Learned estimates of DFT results for possibly hypothetical materials:

[ML-r²SCAN] O9Sr3TiWZn (P63mc): hydrostatic d coefficient magnitude = 1.80 pC/N
[ML-r2SCAN+rVV10 and r2SCAN] AlInSeTe3Zn (P1): hydrostatic d coefficient magnitude = 0.71 pC/N
[ML-r²SCAN] AlHf2InPt2 (I-42d): hydrostatic d coefficient magnitude = 0.06 pC/N
[ML-r²SCAN] Li3PSe4 (Pmn21): hydrostatic d coefficient magnitude = 0.90 pC/N